# Output of a DFT surrogate (not first-principles results)

When Hf2In4NdY (space group R-3) is calculated with ML-r2SCAN, the formation energy is -0.39 eV/atom.
When Br7CsHg3 (space group C2/m) is calculated with ML-r²SCAN+rVV10, the formation energy is -0.83 eV/atom.
When Cu2NaO4P (space group P-1) is calculated with ML-r²SCAN+rVV10, the formation energy is -1.70 eV/atom.
We ran ML-PBEsol on Y6Ti8N7 (space group P-3m1) and found that its formation energy is -1.31 eV/atom.
We ran ML-r²SCAN+U+rVV10 on Ta2WO7 (space group Cm) and found that its formation energy is -2.75 eV/atom.
We ran ML-r²SCAN+rVV10 on AgBiSnSe3 (space group Pnnm) and found that its formation energy is -0.33 eV/atom.
We ran ML-r²SCAN+rVV10 on AlBiCdTe (space group Pmn2_1) and found that its formation energy is -0.24 eV/atom.
When HPSb (space group R3m) is calculated with ML-r²SCAN+rVV10, the formation energy is 0.05 eV/atom.